Output of a DFT surrogate for known or invented materials (not first-principles results).

F-43m AlP(110) deposited on Pm-3m HoRh(110); ML-r2SCAN+rVV10 (remark: this method failed a lab check); work of separation W_sep: 2.3 J m⁻²
Pnma GeSe(100) deposited on I4/mmm Sr₄As₂O(101); ML-r2SCAN+rVV10 (remark: this method failed a lab check); work of separation W_sep: 0.9 J m⁻²
F-43m CdSe(111)A deposited on I222 Ag₂BaSiSe₄(010); ML-r2SCAN+rVV10 (remark: this method failed a lab check); work of separation W_sep: 0.6 J m⁻²
Fm-3m YP(100) on P-3m1 CaMg2As2(0001); ML-r2SCAN+rVV10 (remark: this method failed a lab check); work of separation W_sep: 0.9 J m⁻²